| crystal | symmetry | case | functional | remark | result |
|---|---|---|---|---|---|
| Sn7Be8GeAs16 | I-4 | temperature: 300 | ML-r2SCAN meta-GGA | - | direction-averaged phonon thermal conductivity of the isotopically pure crystal at 300 K from the Boltzmann transport equation with r2SCAN 22 W/m-K |
| cesium copper chromium sulfide Cs2CuCrS4 | C2/c | - | ML-HSE06 hybrid DFT | - | estimated E_gap 1.2 eV |
| V3InAg2Ca2O12 | Cc | - | ML-r2SCAN meta-GGA | - | B0 87 GPa |
| Ag2Cu2Ga2CaO8 | C2/c | - | ML-r2SCAN meta-GGA | - | estimated E_gap 0.2 eV |
| strontium cadmium antimonide SrCdSb | C2/m | at 300 kelvin | ML-r²SCAN+rVV10 | - | κ_lat without phonon-isotope scattering 1.7 W/m-K |
| omega-phase titanium | - | single silicon impurity atom | ML-r2SCAN meta-GGA | - | enthalpy of solution from the pure element -1.3 eV |
| hafnium tin carbide | P63/mmc | (20-21)-oriented surface | ML-r2SCAN meta-GGA | - | specific surface energy 1.8 J m⁻² |
| TaScLaNaO6 | Pc | - | ML-HSE06 hybrid DFT | - | ε_inf 4.2 |
| interface between Pb(111) and BaF2(111) (fluorite structure) | - | - | ML-r²SCAN+rVV10 with HSE06 band edges | - | n-type Schottky barrier height 3.4 eV |
| interface between Ce(111) and HfN(001) (rock salt structure) | - | - | ML-r²SCAN+rVV10 | this method failed a lab check | interface separation energy 2.5 J m⁻² |
| YPt3 on 3C-SiC(001) | - | - | ML-r2SCAN meta-GGA | - | areal energy density of the interface 0.9 J m⁻² |
| copper lanthanum nickel oxide CuLaNiO4 | I4mm | (001)-oriented surface | ML-r2SCAN meta-GGA | - | specific surface energy 1.2 J m⁻² |